Estimated by a model fitted to DFT

When a hexagonal Y5Si3(10-10)/hexagonal Re(10-11) junction is calculated with ML-estimated r²SCAN+rVV10, the work of separation W_sep is 4.45 J m-2.

When I4/mcm Pt3Ge(101) on Pnma SnSe(100) is calculated with ML-estimated r²SCAN+rVV10 (remark: this method failed a lab check: work of separation), the work of separation W_sep is 1.23 J m-2.

When Fd-3m NdPt2(110) on P21/c La2Si2O7(011) is calculated with ML-estimated r²SCAN+rVV10 (remark: this method failed a lab check: work of separation), the work of separation W_sep is 1.65 J m-2.

When Fm-3m LaSe(100) on Pm-3m BaSnO3(110) is calculated with ML-estimated r²SCAN+rVV10 (remark: this method failed a lab check: work of separation), the work of separation W_sep is 2.51 J m-2.

We ran ML-estimated r²SCAN+rVV10 on Fm-3m CdF2(110) on F-43m BP(110) and found that its work of separation W_sep is 1.36 J m-2.

We ran ML-estimated r²SCAN+rVV10 on a cubic Au(111)/orthorhombic Cu2GeTe3(101) junction and found that its work of separation W_sep is 1.32 J m-2.

When an orthorhombic BaCeO3(010)/cubic NaCl(100) junction is calculated with ML-estimated r²SCAN+rVV10, the work of separation W_sep is 0.49 J m-2.

We ran ML-estimated r²SCAN+rVV10 on a tetragonal Ba3TiS5(001)/cubic GeTe(100) junction and found that its work of separation W_sep is 0.7 J m-2.

We ran ML-estimated r²SCAN+rVV10 on a cubic HfRu(110)/orthorhombic Ag3Sn(021) junction and found that its work of separation W_sep is 2.78 J m-2.

When a rhombohedral TeO3(0001)/monoclinic As2Te3(100) junction is calculated with ML-estimated r²SCAN+rVV10, the work of separation W_sep is 1.36 J m-2.

We ran ML-estimated r²SCAN+rVV10 on a hexagonal MgB2(10-11)/rhombohedral NaScO2(0001) junction (remark: this method failed a lab check: work of separation) and found that its work of separation W_sep is 0.45 J m-2.

When a cubic SrTl(110)/tetragonal ZnGeAs2(110) junction is calculated with ML-estimated r²SCAN+rVV10 (remark: this method failed a lab check: work of separation), the work of separation W_sep is 1.45 J m-2.